formula	symmetry	system	method	remark	result
VWRu	I4mm	-	ML-r2SCAN	-	shear modulus μ 111 GPa
glassy aluminum silicon scandium oxide (Si/(Al+Si+Sc) = 0.25, Sc/(Al+Si+Sc) = 0.15)	-	-	ML-HSE06	a learned potential made the glass	predicted energy gap including band tails 5.53 eV
(103)-oriented KIn<sub>2</sub>Ga<sub>2</sub> surface	I4/mmm	-	ML-r2SCAN	-	WF 3.58 eV
Cd2Hg2SeS3	P-1	Cd vacancy	ML-HSE06	further charges may be stable	acceptor ionization energy (0/1-) 0.71 eV
glassy SiBHfON (31.9 at.% Si, 6.4 at.% B, 1.6 at.% Hf, 27 at.% O and 33.1 at.% N)	-	-	ML-r2SCAN+rVV10	a learned potential made the glass	formation energy E<sub>f</sub> -1.81 eV per atom
ordered MgSn<sub>0.75</sub>Ge<sub>0.25</sub>N<sub>2</sub>	R-3m	-	ML-r2SCAN	-	hole eff. mass 1.19 mₑ
KTeF<sub>5</sub>	Pnma	-	ML-HSE06	-	optical permittivity ε<sub>opt</sub> 2.11
PbTiO<sub>3</sub>/AgNb<sub>0.5</sub>Ta<sub>0.5</sub>O<sub>3</sub> (substrate: La<sub>0.5</sub>Y<sub>0.5</sub>AlO<sub>3</sub>(001))	-	-	an ML model of a dielectric-dependent hybrid+SOC	this method failed a lab check	conduction band step from PbTiO<sub>3</sub> to AgTa<sub>0.5</sub>Nb<sub>0.5</sub>O<sub>3</sub> -0.16 eV
glassy bismuth silicon boron oxide (Si/(Bi+Si+B) = 0.24, B/(Bi+Si+B) = 0.03)	-	-	ML-r2SCAN+rVV10	a learned potential made the glass	Young's modulus (Y) 49.6 GPa
Ca<sub>3</sub>ScAl<sub>8</sub>Zn<sub>3</sub>Ga<sub>13</sub>	R3m	-	ML-r2SCAN	-	incompressibility 68 GPa
glassy Ge–Sb–Te (36 at.% Ge, 21 at.% Sb and 43 at.% Te)	-	-	ML-r2SCAN+rVV10	a learned potential made the glass	density 5.66 g/cm³
Li<sub>6</sub>PbSe<sub>4</sub>	P-1	-	ML-r2SCAN+rVV10	without LO-TO splitting	highest-frequency Γ mode without LO–TO splitting 391 cm⁻¹
LiY(BH<sub>4</sub>)<sub>4</sub>	P-42m	-	ML-r2SCAN+rVV10	without LO-TO splitting	highest-frequency Γ mode without LO–TO splitting 2646 cm⁻¹
glassy SiAlON (30.1 at.% Si, 4.5 at.% Al, 62.1 at.% O and 3.3 at.% N)	-	-	ML-r2SCAN with HSE06's shift	a learned potential made the glass; this method failed a lab check	predicted Tauc bandgap E<sub>g</sub> 6.82 eV
AuRb<sub>2</sub>S<sub>3</sub>Cl	R-3m	-	ML-r2SCAN	-	electron effective mass 0.79 mₑ
Cd<sub>8</sub>Sn<sub>4</sub>Ge<sub>4</sub>BiP<sub>15</sub>	P1	neutral P vacancy defect, phosphorus chemical potential at its upper limit	ML-r2SCAN	-	E<sub>f</sub> 1.55 eV
Mg<sub>3</sub>B<sub>6</sub>C<sub>8</sub>	P2<sub>1</sub>/c	-	ML-HSE06 with spin-orbit coupling where it matters, over all directions	-	electron effective mass 0.53 mₑ
glassy silicon lanthanum oxide (La/(Si+La) = 0.45)	-	-	an ML model of a learned potential	-	density 4.31 g/cm³
MoRu	Pm-3m	-	ML-PBEsol+SOC	-	intrinsic resistivity at 300 K 26.7 μΩ cm
FrLiZnS<sub>2</sub>	I-4m2	-	ML-r2SCAN	-	electron effective mass 0.267 mₑ
NaLiSeO<sub>4</sub>	I-4	O vacancy defect	ML-r2SCAN with HSE06 band edges	further charges may be stable	(1+/0) donor level above the valence band 1.55 eV
La7Y2Al5Ir5	R3m	(0001) surface	ML-r2SCAN	-	surface energy γ 0.84 J m⁻²
TlBS<sub>3</sub>	Cc	-	ML-HSE06	-	optical permittivity ε<sub>opt</sub> 5.76
Ta5B6 on AlGaSb2(001)	-	-	ML-r2SCAN	-	interface energy per unit area 1.57 J m⁻²
CaPdF6	R-3	(01-12) surface, from the bulk band edges	ML-HSE06	-	VBM depth below vacuum 10.53 eV
BeZnO<sub>2</sub>	P3m1	-	ML-r2SCAN	-	isotopically pure average lattice thermal conductivity at 300 K (r2SCAN, BTE) 37 W/m·K
LuYAl₂O₆	Pmc2₁	(100) slab, from the bulk band edges	ML-r2SCAN	-	VBM depth below vacuum 6.62 eV
glassy aluminum hafnium silicon oxide (Hf/(Al+Hf+Si) = 0.16, Si/(Al+Hf+Si) = 0.04)	-	-	ML-r2SCAN+rVV10	a learned potential made the glass	Young's modulus (Y) 156 GPa
CdTe/Mg<sub>0.3125</sub>Cd<sub>0.6875</sub>Te (substrate: MgSe<sub>0.3125</sub>Te<sub>0.6875</sub>(001))	-	-	ML-HSE06+SOC	this method failed a lab check	valence band step from Cd<sub>0.6875</sub>Mg<sub>0.3125</sub>Te to CdTe 0.23 eV
LaScO<sub>3</sub>/Pb<sub>0.5</sub>Sr<sub>0.5</sub>SnO<sub>3</sub> (substrate: K<sub>0.5</sub>Na<sub>0.5</sub>NbO<sub>3</sub>(001))	-	-	an ML model of a dielectric-dependent hybrid+SOC	this method failed a lab check	valence band step from Sr<sub>0.5</sub>Pb<sub>0.5</sub>SnO<sub>3</sub> to LaScO<sub>3</sub> -0.47 eV
glassy silicon tantalum oxide (Ta/(Si+Ta) = 0.28)	-	-	ML-r2SCAN	a learned potential made the glass	predicted energy gap including band tails 4.21 eV
1L PtSe<sub>2</sub> in contact with Hf (0001)	-	-	ML-r2SCAN+rVV10	-	ideal work of separation (unrelaxed) 3.02 J m⁻²